# Estimates from a network trained on simulations (not calculations)

Tb2ZrS5 in Pnma, neutral S vacancy, S-rich by ML-r2SCAN+rVV10 → E_f 3.6 eV
Cs4Rb4AuTl6In5 in R-3, neutral In vacancy, In-rich by ML-DFT-r2SCAN → E_f 1.1 eV
Mn₂RuZn in Imm2, no. 44, Vac_Ru⁰ center, at the Ru-rich extreme by ML-DFT-r2SCAN → E_f 1.4 eV
Y₆AlGa₂Te₃ in P6₃/mmc, no. 194, Vac_Al⁰ center, at the Al-rich extreme by ML-DFT-r2SCAN → E_f 1.6 eV
Pt₈Sn in I4/mmm, no. 139, Vac_Pt⁰ center, at the Pt-rich extreme by ML-DFT-r2SCAN → E_f 0.4 eV
Ba3Pr2Zn6Ga4Pt5 in P31m, neutral Pt vacancy, Pt-rich by ML-DFT-r2SCAN → E_f 2.1 eV
NaLaFeWO₆ in P2₁, no. 4, Vac_Na⁰ center, at the Na-rich extreme by ML-r2SCAN+U → E_f 2.6 eV
YCuHgSnTe4 in I-4, neutral Te vacancy, Te-rich by ML-r2SCAN+rVV10 → E_f 1.8 eV
SnAs₂O₇ in P2₁, no. 4, Vac_O⁰ center, at the O-rich extreme by ML-DFT-r2SCAN → E_f 2.3 eV
Hf₂TiPtC in P4/mmm, no. 123, Vac_C⁰ center, at the C-rich extreme by ML-DFT-r2SCAN → E_f 2.3 eV
SnSe in Pnma, neutral Se vacancy, Se-rich by ML-r2SCAN+rVV10 → E_f 2.4 eV
CsAsSe2 in P21/c, neutral Se vacancy, Se-rich by ML-r2SCAN+rVV10 → E_f 1.2 eV